# ML estimates for real and hypothetical materials (not simulated directly)

Q: What does ML-r²SCAN with HSE06 band edges give for an Au_Zn center in Zn4Se3O in P-43m, cubic (at the chemical potential limit most favorable to the defect) (remark: further charges may be stable)?
A: The formation energy (E_F = E_g/2) is 1.4 eV.

Q: What does ML-r²SCAN+rVV10 give for a film of orthorhombic InGaN2(010) [wurtzite (10-10)] on cubic InP(110) (remark: this method failed a lab check)?
A: The work of separation is 1.5 J/m².